Output of a DFT surrogate for known or invented materials (not simulated directly)

With ML-r²SCAN, we obtain for BaCa2ZrO5 in Immm a hole effective mass of 2.2 m_0.
With ML-r²SCAN, we obtain for Pt/Zn site exchange in Pt$_{3}$Zn in Pm$\bar{3}$m, cubic (charge: 0) an antisite pair formation energy (nearby sites) of 0.6 eV.
With ML-r²SCAN, we obtain for the (11$\bar{2}$4) surface of SrAlGe in P$\bar{6}$m2, hexagonal an E$_{surf}$ of 0.7 J m-2.
With ML-r2SCAN+rVV10, we obtain for amorphous Al60Si26B14 oxide (remark: a learned potential made the glass) a mass density ρ$_{m}$ of 2.7 g/cc.
Calculations on interstitial O in Zn(NH3)TiO3 in Pna21 with ML-r2SCAN+rVV10 with HSE06 band edges (remark: further charges may be stable) yield a (-/0) level relative to the valence band maximum of 2.6 eV.
Calculations on SrBi$_{4}$Si$_{3}$O$_{13}$ in P6$_{3}$, hexagonal with ML-r2SCAN, averaged at 300 K, over all directions yield an average hole effective mass of 4 m_0.
With ML-r2SCAN+D4, we obtain for BaHgBi in P3m1, trigonal a bulk modulus B$_{0}$ of 33 GPa.
With ML-HSE, we obtain for a $\mathrm{C_{N}}$ center in Ca$_{2}$SnGeN$_{4}$ in I$\bar{4}$, tetragonal (remark: further charges may be stable) a (-/0) level relative to the valence band maximum of 1.6 eV.
Calculations on amorphous Si54Ta46 oxide with ML-r2SCAN+rVV10 (remark: a learned potential made the glass) yield a mass density ρ$_{m}$ of 4.7 g/cc.
With ML-r2SCAN+rVV10, we obtain for K2VSbS5 in P21/m a predicted energy band gap of 1.5 eV.
With ML-r2SCAN+rVV10 on a learned potential's paths, we obtain for migration of the antimony vacancy in Ge$_{3}$Bi$_{2}$Sb$_{6}$ in R$\bar{3}$m, rhombohedral (path: the easiest) an activation energy for migration of 0.7 eV.
With ML-r2SCAN+rVV10, we obtain for C₁₄H₁₄AgClP₄O₆ in C2/c, #15 a predicted energy band gap of 3.2 eV.
Calculations on Ba$_{2}$ZnN$_{2}$(001) (I4/mmm) with a Ti$_{3}$O(10$\bar{1}$0) (P$\bar{3}$1c) overlayer with ML-r2SCAN+rVV10 (remark: this method failed a lab check) yield an interface separation energy of 2.4 J m-2.
With ML-r²SCAN, we obtain for C$_{13}$H$_{24}$ClNO in P$\bar{1}$, triclinic a high-frequency dielectric constant of 2.5.
Calculations on the interface of In$_{0.125}$Ga$_{0.875}$As$_{0.1875}$Sb$_{0.8125}$ with GaSb$_{0.875}$As$_{0.125}$ grown on GaSb(001) with ML-HSE06 + SOC (remark: this method failed a lab check) yield a conduction band offset ΔE$_{c}$ (positive if lower in In$_{0.125}$Ga$_{0.875}$As$_{0.1875}$Sb$_{0.8125}$) of 0.1 eV.
Calculations on the (131) surface of RhAuBi4 in C2/m with ML-r²SCAN yield a ΔE_O* (r2SCAN) of 1.0 eV.
With ML-r²SCAN, we obtain for the (212) surface of V$_{2}$C in Pnma, orthorhombic a vacuum work function of 4.1 eV.
With ML-GGA-PBEsol, we obtain for the (100) surface of CuSiAgPt5Se in P4/mmm an E$_{surf}$ of 1.3 J m-2.
Calculations on the interface of InP$_{0.9375}$As$_{0.0625}$ with CdSe$_{0.375}$S$_{0.625}$ grown on InP(001) with ML-HSE06 + SOC (remark: this method failed a lab check) yield a valence band offset ΔE$_{v}$ (positive if lower in CdS$_{0.625}$Se$_{0.375}$) of 0.6 eV.
With ML-r²SCAN, we obtain for Ca2Cu2SeSBr2 in P4mm a hole effective mass of 1.5 m_0.
Calculations on a largely disordered W$_{3}$Ir gate electrode on HfO$_{2}$ with ML-r²SCAN (remark: a learned potential made the glass) yield an unrelaxed W$_{ad}$ of 3.2 J m-2.
Calculations on Sr$_{2}$MgAgF$_{9}$ in R$\bar{3}$m, rhombohedral with ML-r2SCAN+rVV10 yield a predicted energy band gap of 1.3 eV.
Calculations on the (010) surface of KSrTiTaO$_{6}$ in Cm, monoclinic (from the bulk band edges) with ML-r²SCAN yield an IP of 6.5 eV.
With ML-r2SCAN+rVV10, we obtain for Ti$_{3}$SiGe$_{2}$O$_{12}$ in Pnma, orthorhombic a formation enthalpy of -2.8 eV per atom.
With ML-r²SCAN, we obtain for SmSc₃O₆ in P2₁/c a shear modulus G of 83 GPa.
With an ML model of the study of adsorption in HSE06 (starting from r2SCAN+rVV10's structures), we obtain for the (111) surface of Sc3OS in Pnma a hybrid-DFT (HSE06) adsorption energy for *H of -1.3 eV.
Calculations on the (111) surface of Hf$_{2}$CoIrBi$_{2}$ in Pm, monoclinic with ML-r²SCAN yield an IP of 4.1 eV.
Calculations on Sc$_{2}$TiCo$_{2}$ in C2/c, monoclinic with ML-r²SCAN yield a bulk modulus B$_{0}$ of 108 GPa.
With ML-r2SCAN+U, we obtain for the (001) surface of BaMnP2O7 in P-1 (from the bulk band edges) an IP of 5.6 eV.
With ML-r2SCAN+U+rVV10, we obtain for ZrTiO$_{2}$ in P4/mmm, tetragonal a predicted energy band gap of 0.0 eV.
With ML-r²SCAN, we obtain for the (102) surface plane of BaTh₅ in P4/mmm a vacuum work function of 3.1 eV.
Calculations on the (10-10) surface of Mg3Sc6Ga3Sn in P-62m with ML-r²SCAN yield a vacuum work function of 3.6 eV.